Task: estimate the ML-r2SCAN meta-GGA result for Ag6Zn5Sn [P2/m].
Answer: estimated band gap 0.00 eV